Estimates, from a fitted model

Columns: ML-estimated Debye θ [kelvins]; ML-estimated enthalpy of formation [eV atom⁻¹]; ML-estimated melting point [kelvin]; ML-estimated thermal conductivity [W/mK]; ML-estimated microhardness [HV]
NiLa2BaO5 | 333 -2.99 2200 2.20 613
Ni0.06Na0.94Bi | 141 -0.33 690 10.9 90
Re2Sm | 213 -0.13 2400 11.2 742
As0.23W0.77 | 292 0.00 2200 10.6 1100
Ag5S3 | 176 -0.11 1000 0.411 35
FeZr | 391 -0.19 1800 45.9 511
B4.28C0.66Ge0.042Si0.018 (space group #166) | 1168 -0.09 2300 49.0 2900
AgCu3V4Ca2O16 | 403 -2.13 1300 1.85 558
InFeSe3 | 189 -0.51 1100 1.87 210
Ag2DySbS4 | 209 -0.86 1200 0.446 140
RhErGe3 | 279 -0.69 1400 13.1 340
Mn3SiSn | 374 -0.21 1300 6.3 635
SnNiAu | 233 -0.21 1100 41.4 310
AgSmSe2 | 209 -1.38 1400 0.85 140
Ag2SrGeSe4 (space group #40) | 176 -0.76 1100 0.495 160
Zr0.9Sn0.1S2 | 270 -1.66 1500 4.72 280